Estimates, from a fitted model

For each compound: ML-estimated lattice thermal conductivity [W/m·K]; ML-estimated room-temperature thermal conductivity [W/(cm K)]; ML-estimated volume per atom V₀ [Å³]; ML-estimated melting temperature [K]
HfGeAg2: 2.18, 0.17, 17.48, 1399
LuNi0.9Co0.1Sb: 4.02, 0.030, 20.0, 1704
Eu0.96Fe4Sb10.746As1.194: 1.64, 0.017, 22.0, 1143
YNiSeO: 3.38, 0.038, 16.10, 1668
Nb2Te0.4Se0.6C: 11.1, 0.15, 15.40, 2232
BaNd2Sb2: 2.57, 0.063, 33.8, 1965
NiPSe2.95S0.05: 3.41, 0.049, 21.3, 1027
Yb0.564Y0.376Fe4Sb12.07: 1.14, 0.015, 22.2, 1162
Mg5In2Sb6: 1.59, 0.022, 29.0, 915
RuSeO: 16.9, 0.09, 13.57, 1599
Cu0.29Na0.71InTe2: 0.60, 0.0068, 31.4, 893
Ba5Al2N6: 1.65, 0.016, 19.88, 1399
SrEu2Br2: 1.51, 0.012, 36.5, 1234
Cu3GaP7: 5.7, 0.039, 17.37, 1120
YbZn2Bi2 [No. 164]: 2.15, 0.019, 27.3, 1032
Ca2ZnSb2: 1.38, 0.014, 28.0, 1354